Surrogate-model predictions

We ran ML-predicted HSE06 on a nitrogen–tin defect pair (N_{i}–Sn_{Ga}) in gallium monophosphide and found that its binding energy of the complex for neutral pair from neutral constituents (positive if bound) is 1.76 eV.

When a nitrogen–fluorine defect pair (N_{i}–F_{i}) in 4H-carborundum is calculated with ML-HSE06, the binding energy of the complex for (F_{i}–N_{i})^× from F_{i}′ + N_{i}^• (positive if bound) is 1.81 eV.

We ran ML-HSE06 on a hydrogen–cobalt defect pair (H_{i}–Co_{i}) in gallium monoarsenide and found that its binding energy of the complex for (Co_{i}–H_{i})^× from Co_{i}^• + H_{i}′ (positive if bound) is 0.87 eV.

When a pair made of interstitial vanadium and tellurium substituting for oxygen in monoclinic hafnium(IV) oxide in P2_1/c, no. 14 is calculated with ML-predicted HSE06, the binding energy of the complex for (Te_{O}–vanadium_{i})^× from Te_{O}^× + vanadium_{i}^× (positive if bound) is 0.66 eV.

When an iron–iron defect pair (FeTi–FeTi) in antiferrodistortive strontium titanium trioxide is calculated with ML-predicted HSE06, the binding energy of the complex for (Fe_{Ti}–Fe_{Ti})^× from Fe_{Ti}′ + Fe_{Ti}^• (positive if bound) is 0.18 eV.

We ran estimated HSE06 on a vacancy–sulfur defect pair (VGa–SN) in gallium mononitride and found that its binding energy of the complex for (S_{N}–v_{Ga})^• from S_{N}^• + v_{Ga}^× (positive if bound) is 1.83 eV.

We ran ML-HSE06 on a tin–silicon defect pair (SnAl–SiO) in alpha-aluminum(III) oxide in R-3c, no. 167 and found that its binding energy of the complex for neutral pair from neutral constituents (positive if bound) is 3.49 eV.

We ran surrogate HSE06 on Au on Si's site next to Re on Si's site in diamond cubic Si in Fd-3m and found that its binding energy of the complex for EF at midgap (positive if bound) is 1.68 eV.